Formula  Symmetry  Theory  Remark  ω$_{max}$(Γ) [cm-1]
Sn6Ge2WO19  P-1  ML-r²SCANh  without LO-TO splitting  851
Sr$_2$AlVO$_6$  C2/m  ML-DFT (r2SCAN)  without LO-TO splitting  833